# Neural-network predictions for possibly hypothetical materials (not simulated directly)

formula; space group; functional; result
cobalt monosilicide/aluminum arsenide (001); -; ML-r²SCAN; specific interface energy γi 1.94 J/m2
Hf3Ga intermetallic; P42/n; ML-GGA-PBEsol; intrinsic resistivity at 300 K 179 μΩ cm